Ti11N13 [P4/nmm] | ML-DFT-r2SCAN | product of bulk resistivity and mean free path (ρ0λ) along the optimal axis 16.5 ×10⁻¹⁶ Ω m²
orthorhombic AlO2H(100) on a tetragonal BaWO4(112) substrate, fit 2 | ML-r2SCAN+rVV10 with HSE06 band edges | conduction-band edge of the film above that of the substrate 2.05 eV
Pb2GeSe3 [Imm2] | ML-r2SCAN+rVV10 | hole effective mass along c 0.208 m_e
HfGdSbO6 [P312] | ML-r2SCAN shifted to the HSE06 gap | ordinary-ray index of refraction at a wavelength of 589 nm 1.97